Neural-network predictions for possibly hypothetical materials (not simulated directly):

ML-r2SCAN run on intermetallic IrMn2Sn (space group Cmcm) finished: shear modulus = 51 GPa